Formula & Symmetry & Functional & Result \\
\hline
orthorhombic Cu$_6$Li$_2$O$_{13}$ & Imm2 & ML-r2SCAN+U & bulk modulus (K) 65 GPa \\
HgSiSb2 & I-42d & ML-r2SCAN & highest plasma frequency ω$_p$ in any direction 1.09 eV \\